Machine-learning estimates, not calculations

estimated r2SCAN+rVV10 predicts that TiAl(101) on YF3(001) (β-YF3 structure) (remark: this method failed a lab check: a work of adhesion's change between two substrates) has a separation work of 0.74 J m-2.
estimated r2SCAN+rVV10 predicts that a L21 Co2MnAl(111)/cubic TmAu(110) junction has an ideal work of separation (W_sep) of 3.31 J m-2.
estimated r2SCAN+rVV10 gives a cubic VN(100)/tetragonal Zr3Te(110) junction an ideal work of separation (W_sep) of 3.21 J m-2.
estimated r2SCAN+rVV10 gives P-62m Pd2Ge(10-10) on I4/m Nb4N5(100) an ideal work of separation (W_sep) of 2.28 J m-2.